# Properties predicted by machine learning for possibly hypothetical materials (not simulated directly)

We ran ML-r²SCAN on RuFe8Mo3 [P3m1, trigonal] and found that its phonon-limited resistivity at 300 K is 78 μΩ cm.
We ran ML-r2SCAN+rVV10 on V(110) on Ca-ended CaZrO3(010) (orthorhombic perovskite type) (remark: this method failed a lab check) and found that its work of separation is 1.68 J/m².
When AgPt17Se36 [P-3m1] is calculated with ML-HSE06+D3, the energy of formation is -0.39 eV/atom.
When PbCaKSbO6 [F-43m, cubic] is calculated with ML-r²SCAN, the mean electron mass is 0.223 m_e.
We ran ML-r2SCAN+rVV10 on MoSi2-type TaNi2(112) on top of orthorhombic RuAs2(001), coincidence cell 3 (remark: this method failed a lab check) and found that its work of separation is 3.85 J/m².
When Nd3TaSi3Sb2O18 [P-1] is calculated with ML-HSE06 (remark: 4f levels left out), the estimated band gap is 5.22 eV.
When AlSb/Hg0.125Zn0.125Mg0.75S, pseudomorphic on GaSb(001) is calculated with ML-HSE06 + spin-orbit coupling (remark: this method failed a lab check), the electron barrier from the first layer into the second is -0.76 eV.
When amorphous Ge39P10Se35Te16 is calculated with ML-r2SCAN with HSE06's shift (remark: a learned potential made the glass; this method failed a lab check), the estimated Tauc gap is 0.75 eV.